Properties predicted by machine learning for materials that may not exist

ML-DFT (r2SCAN) predicts that FePd₆Se (space group P4/mmm, tetragonal) has an interband ε2 (1.25 eV) of 45.
ML-DFT (r2SCAN) gives Ru3PdAl4 (space group Pmmm) an interband ε2 (1.25 eV) of 10.
ML-DFT (r2SCAN) gives Fe₄Y₅Ga (space group C2/m, monoclinic) an interband ε2 (1.25 eV) of 27.
ML-DFT (r2SCAN) gives Co4Au2P7 (space group C2/m) an interband ε2 (1.25 eV) of 17.
ML-r²SCAN+rVV10 gives SrAl₂Bi₂ (space group I4/mmm, tetragonal) an interband ε2 (1.25 eV) of 12.
ML-DFT (r2SCAN) predicts that Sc₂MgCo₉ (space group R3̄m, rhombohedral) has an interband ε2 (1.25 eV) of 37.
ML-DFT (r2SCAN) gives HoCoGa₅ (space group P4/mmm, tetragonal) an interband ε2 (1.25 eV) of 25.
ML-DFT (r2SCAN) predicts that Sr₄Y₂In₉Pt₆ (space group Pm, monoclinic) has an interband ε2 (1.25 eV) of 26.
ML-DFT (r2SCAN) predicts that Y13Mg2 (space group C2/m) has an interband ε2 (1.25 eV) of 27.
ML-DFT (r2SCAN) predicts that Pd₅TlGe (space group P4/mmm, tetragonal) has an interband ε2 (1.25 eV) of 35.
ML-DFT (r2SCAN) predicts that Ta₈Co (space group I4/mmm, tetragonal) has an interband ε2 (1.25 eV) of 36.
ML-DFT (r2SCAN) gives ZrSc₂Ti₄Cd₃Fe₃ (space group Pmmn, orthorhombic) an interband ε2 (1.25 eV) of 28.
ML-DFT (r2SCAN) gives ScSn₉Te₂ (space group P4/mmm, tetragonal) an interband ε2 (1.25 eV) of 58.
ML-DFT (r2SCAN) gives Mo₃GeC₂ (space group P6₃/mmc, hexagonal) an interband ε2 (1.25 eV) of 42.
ML-DFT (r2SCAN) gives ordered RuGa₀.₂Al₀.₈ (space group P4/mmm, tetragonal) an interband ε2 (1.25 eV) of 1.9.
ML-DFT (r2SCAN) predicts that Ga₄Ge₃ (space group C2/c, monoclinic) has an interband ε2 (1.25 eV) of 32.
ML-DFT (r2SCAN) predicts that YPdBi3 (space group I4mm) has an interband ε2 (1.25 eV) of 35.
ML-DFT (r2SCAN) predicts that Sr₃FeNi₄Rh₃F₃ (space group P4/mmm, tetragonal) has an interband ε2 (1.25 eV) of 20.
ML-DFT (r2SCAN) predicts that AlCoZnIn (space group F4̄3m, cubic) has an interband ε2 (1.25 eV) of 24.
ML-DFT (r2SCAN) predicts that U₂Ni₃C₄ (space group P6₃/mmc, hexagonal) has an interband ε2 (1.25 eV) of 27.
ML-r²SCAN+rVV10 predicts that BaAgInBi₂ (space group I4̄m2, tetragonal) has an interband ε2 (1.25 eV) of 17.
ML-DFT (r2SCAN) predicts that VCu6Ga (space group P4/mmm) has an interband ε2 (1.25 eV) of 41.
ML-r²SCAN+rVV10 gives La₆BiP₂S₃ (space group C2/m, monoclinic) an interband ε2 (1.25 eV) of 1.9.
ML-DFT (r2SCAN) gives In₅Cu₆Ag₃H₂Au₄ (space group Pmmn, orthorhombic) an interband ε2 (1.25 eV) of 20.
ML-DFT (r2SCAN) gives La6TaGa24CoCu3 (space group P4/mmm) an interband ε2 (1.25 eV) of 43.
ML-DFT (r2SCAN) predicts that MgFeB2 (space group Pmc21) has an interband ε2 (1.25 eV) of 27.
ML-DFT (r2SCAN) predicts that Y₄Mg₃Al₂ (space group C2/m, monoclinic) has an interband ε2 (1.25 eV) of 29.
ML-DFT (r2SCAN) predicts that Sr₂Mg₃InHf₄ (space group Cm, monoclinic) has an interband ε2 (1.25 eV) of 29.
ML-DFT (r2SCAN) gives Ni₄ZnIn₅ (space group P4/mmm, tetragonal) an interband ε2 (1.25 eV) of 20.
ML-DFT (r2SCAN) predicts that CaGaSi (space group P6̄m2, hexagonal) has an interband ε2 (1.25 eV) of 9.
ML-DFT (r2SCAN) predicts that Sc2OsAl3 (space group P63/mmc) has an interband ε2 (1.25 eV) of 26.
ML-DFT (r2SCAN) predicts that TaMo₄Si₃ (space group I4/mcm, tetragonal) has an interband ε2 (1.25 eV) of 38.